Estimated by a model fitted to DFT

| Crystal | Symmetry | Case | Method | Remark | Result |
|---|---|---|---|---|---|
| C (carbon) | Fd-3m | tin–gold complex (Sn_C–Au_C) | ML-HSE06 hybrid DFT | shallow levels aren't counted | acceptor ionization energy (0/−1) 2.09 eV |
| monoclinic hafnia | - | lithium–yttrium complex (Li_i–Y_Hf) | ML-predicted HSE06 hybrid DFT | shallow levels aren't counted | acceptor ionization energy (0/−1) 5.58 eV |
| ZrSiO4 | I41/amd | Ge on Si's site next to La on Si's site | surrogate HSE06 hybrid DFT | shallow levels aren't counted | acceptor ionization energy (0/−1) 1.42 eV |
| HfZrO4 (HZO) | Pc | carbon–titanium complex (C_i–Ti_Hf), an ordered alloy | ML-HSE06 hybrid DFT | shallow levels aren't counted | (+2/0) charge transition level above the VBM 3.13 eV |
| wurtzite zinc(II) oxide | P63mc | tin–carbon complex (Sn_Zn–C_O) | ML-estimated HSE06 hybrid DFT | shallow levels aren't counted | (+2/+1) charge transition level above the VBM 0.73 eV |
| 2H-molybdenum disulphide | - | hydrogen–gallium complex (H_i–Ga_S) | ML-estimated HSE06 hybrid DFT | shallow levels aren't counted | (+1/0) charge transition level above the VBM 0.02 eV |
| α-Al2O3 | R-3c | Mo on Al's site next to Zn on Al's site | surrogate HSE06 hybrid DFT | shallow levels aren't counted | acceptor ionization energy (0/−1) 4.86 eV |
| α-quartz silicon dioxide | P3221 | zirconium–yttrium complex (Zr_Si–Y_Si) | surrogate HSE06 hybrid DFT | shallow levels aren't counted | acceptor ionization energy (0/−1) 2.43 eV |